cubic BeSe(100) with a cubic C(111) overlayer
functional: ML-r2SCAN+rVV10 with HSE06 band edges
VBO (film relative to the substrate): 0.07 eV